Learned estimates of DFT results for materials that may not exist

CaBi2SnO6 in R3 was studied in ML-DFT-r2SCAN, where its εs equals 31.
Within ML-HSEsol, Ba2AsCl in R-3m is found to have an εs of 15.